The following values are all machine-learning estimates of the named functional's results, rather than calculations or measurements. Some random noise has been added.

Entry for an extra O atom between lattice sites at the interface of SiGe(001) with an overlayer of Ir2Si (Co2Si type) (remark: an idealized interface): ML-r2SCAN segregation energy (negative when the best interface site is more stable than a site inside the semiconductor) = -0.61 eV.
Entry for a film of Rh(001) on bixbyite-type Sc2O3(110) with F impurities at 1.5e14 cm⁻² at the interface (remark: not checked against measurements): ML-r2SCAN work of separation (relaxed separated slabs minus the joined interface, per unit area, with the impurity on its preferred side) = 1.2 J/m².
For the Au(111)/BaO(001) (rock salt structure) boundary decorated with 1/2 ML of F (remark: this method failed a lab check: a work of adhesion's change between two substrates), the work of separation (relaxed separated slabs minus the joined interface, per unit area, with the impurity on its preferred side) expected from ML-r2SCAN+rVV10 is 1.0 J/m2.
At the ML-r2SCAN level, the solute segregation energy (energy with the dopant at its preferred interface site less that with it in the semiconductor) for one Co atom in an interstitial position at the boundary between SiGe(001) and a film of amorphous Hf0.7Al0.3O1.59N0.18 (remark: an idealized interface; a learned potential made the glass) is 0.1 eV.
Based on ML-HSE06, the pairing energy (isolated neutral defects minus neutral pair, positive if bound) for Ru substituting for Si next to a single Cu interstitial in SiGe is estimated at 1.4 eV.
Estimated binding energy (cost of moving the two defects far apart, all species neutral) for As at a site normally held by Ge immediately neighbouring interstitial C in germanium (ML-HSE06): about 1.24 eV.
According to ML-r2SCAN, the relaxed separation work (lower of the values for leaving the impurity on the film or on the substrate) for Pd(001) in contact with cubic perovskite-type SrMoO3(110) across an interface containing N at an areal density of 4.5 nm^-2 (remark: not checked against measurements) equals 0.9 J/m².
ML-r2SCAN predicts the work of separation after relaxation for an overlayer of Co(0001) on quartz-type SiO2(0001) with H at a dose of 4.9e14 cm^-2 at the buried interface (remark: not checked against measurements) to be about 0.0 J/m2.
Evaluating the interface segregation energy for the amorphous SrO/SiGe(001) heterointerface hosting interstitial C (remark: an idealized interface; a learned potential made the glass) with ML-r2SCAN gives 0.06 eV.
We report the ML-r2SCAN interface segregation energy for an interstitial Ag atom at the interface of amorphous In0.9P0.1O1.6 on Si(001) (remark: an idealized interface; a learned potential made the glass) as about -1.38 eV.
At the ML-HSE06 level, the interstitial trapping energy for an extra H atom between lattice sites bound to the dopant-decorated vacancy Te3V in germanium (remark: all defects neutral) is 1.9 eV.
System: an extra Au atom between lattice sites in the interfacial region of amorphous AlO1.29N0.14/Si(001) (remark: an idealized interface; a learned potential made the glass); functional: ML-r2SCAN; dopant segregation energy (positive if the dopant prefers the semiconductor interior to every interface site): -0.93 eV.
